Estimates for ideal, clean interfaces

InSe (0001) [P63/mmc]/Ac2O3 (0001) [P-3m1] interface by surrogate r²SCAN+rVV10 → work of separation 0.8 J/m²
Pd3Sn (100) [Pm-3m]/CuAl2 (101) [I4/mcm] interface by surrogate r²SCAN+rVV10 → work of separation 3.9 J/m²
ZrB12 (110) [Fm-3m]/SrBi2O4 (100) [C2/m] interface by surrogate r²SCAN+rVV10 (remark: this method failed a lab check: work of separation) → work of separation 1 J/m²
Ti9Se2 (010) [Pbam]/SrF2 (111) [Fm-3m] interface by surrogate r²SCAN+rVV10 (remark: this method failed a lab check: work of separation) → work of separation 0.7 J/m²
KNbO3 (100) [Amm2]/Bi2O2S (110) [Pnnm] interface by surrogate r²SCAN+rVV10 → work of separation 0.4 J/m²
Tl (0001)–CrB-structured TaB (101) interface by surrogate r²SCAN+rVV10 (remark: this method has passed no lab check, and failed one on pairs that react) → work of separation 1.8 J/m²
ScSi (001) [Cmcm]/Cu2CdGeS4 (010) [Pmn21] interface by surrogate r²SCAN+rVV10 (remark: this method failed a lab check: work of separation) → work of separation 1.3 J/m²
Ag3Sn (100) [Pmmn]/Pt6Si5 (001) [P21/m] interface by surrogate r²SCAN+rVV10 → work of separation 2.4 J/m²
TmAu (110) [Pm-3m]/ScNi2 (100) [Fd-3m] interface by surrogate r²SCAN+rVV10 → work of separation 2.9 J/m²
ScGe2 (021) [Cmcm]/LaYO3 (100) [Pnma] interface by surrogate r²SCAN+rVV10 (remark: this method failed a lab check: work of separation) → work of separation 1.3 J/m²
C (100) [Fd-3m]/LiTa3O8 (110) [C2/c] interface by surrogate r²SCAN+rVV10 → work of separation 1.3 J/m²
ScPt (110) [Pm-3m]/HfW2 (110) [Fd-3m] interface by surrogate r²SCAN+rVV10 → work of separation 3.6 J/m²